Likewise, U$_{2}$SO$_{8}$ possesses an ML-estimated heat of formation of -2.6 eV per atom.

Likewise, ThCo$_{4}$As$_{12}$ possesses an ML-estimated volume per atom of 17.1 Å³/atom.